A fitted model's guesses for real and hypothetical materials (not first-principles results):

Compound	Method	Remark	Predicted gap with tail states [eV]
glassy germanium tantalum oxynitride (Ge0.67Ta0.33O1.797N0.245)	ML-hybrid DFT (HSE06)	a learned potential made the glass	3.94